README: all listed values are machine-learned estimates of what the stated method would give and should not be cited as calculations or measurements. Some random noise has been added.

Based on surrogate HSE06, the full dissociation energy (cost of separating the cluster into a vacancy and individual dopants, all neutral) for a dopant-vacancy complex of composition TeCV in Si is estimated at 3.3 eV.
As for the P_Ge–Ru_i pair in zinc-blende SiGe (an ordered alloy), the pairing energy (positive = bound) for neutral pair from neutral constituents with surrogate HSE06 comes out at 0.59 eV.
According to surrogate HSE06, the total cluster binding energy for a monovacancy with one As and two Ga substituted in its first shell in diamond cubic Si (Fd-3m) (remark: all defects neutral) equals 4.14 eV.
The value we adopt for the surrogate HSE06 Eb (> 0 is attractive) for neutral pair from neutral constituents of interstitial palladium next to gallium at a substitutional site (Pd(i)–Ga(Ge)) in germanium (Ge) is 1.0 eV.
The surrogate HSE06 functional places the cumulative binding energy for a monovacancy with two B and one Al substituted in its first shell in germanium (remark: all defects neutral) at about 0.6 eV.
For one B atom in an interstitial position trapped by a single C2V defect in Si (silicon) (remark: all defects neutral), we find the surrogate HSE06 interstitial-to-cluster binding energy to be about 5.0 eV.
Property: interstitial binding energy (relative to the existing neutral cluster and a distant neutral interstitial, positive if bound); system: interstitial Zr trapped by a vacancy with four Zn on neighbouring lattice sites in diamond-cubic Ge (Fd-3m); surrogate HSE06 value: 2.2 eV.
We report the surrogate HSE06 pairing energy for neutral defects (energy released on pairing) for the Al_Ge-Feᵢ complex in zinc-blende Si₀.₅Ge₀.₅ (alloy in an ordered configuration) as 0.93 eV.
Q: What is the surrogate HSE06 binding energy (positive if they attract) (between neutral defects) for Nb on Si's site next to interstitial B in diamond cubic Si (Fd-3m)? A: 2.5 eV.
We consider Si (silicon) containing the Ti interstitial attached to a single PV defect (remark: all defects neutral), for which the surrogate HSE06 interstitial-to-cluster binding energy is 3.2 eV.
Surrogate HSE06 puts the attachment energy (one extra neutral interstitial joining a neutral cluster, positive if bound) for the complex formed when the Al interstitial joins a single Sb3V defect in diamond cubic Si (Fd-3m) at 4.1 eV.
Surrogate HSE06 puts the E_bind for neutral pair from neutral constituents (> 0 is attractive) for the Be–B complex (Be_Si–B_i) in diamond cubic elemental silicon at 3.45 eV.
Q: What is the surrogate HSE06 binding energy (positive if they attract) (between neutral defects) for the cadmium–tungsten complex (Cd_Si–W_i) in zinc blende Si0.5Ge0.5 (F-43m, #216, alloy in an ordered configuration)? A: about 1.9 eV.
